# Neural-network predictions for materials that may not exist (not calculations)

ML-HSE06 run on (100) BeIn3N5Si surface (#82), from the bulk band edges finished: ionization energy = 5.8 eV
ML-r2SCAN run on (011) Ge2LiO6Sc surface (#14), from the bulk band edges finished: ionization energy = 7.7 eV
ML-HSE06 run on (001) O5S2Yb2Zr2 surface (#139), from the bulk band edges finished: ionization energy = 7.2 eV
ML-HSE06 run on (0001) BeO3Zr surface (#167), from the bulk band edges finished: ionization energy = 8.3 eV
ML-HSE06 run on AlP (P63mc), (21-30) surface, from the bulk band edges finished: ionization energy = 6.1 eV
ML-r²SCAN+U run on NbVO4 (Cmm2), (221) surface, from the bulk band edges finished: ionization energy = 5.9 eV
ML-HSE06 run on (101) InKO4Zr surface (#129), from the bulk band edges finished: ionization energy = 5.9 eV
ML-r²SCAN+rVV10 run on (111) GaIn2S6Sc surface (#11), from the bulk band edges finished: ionization energy = 6.5 eV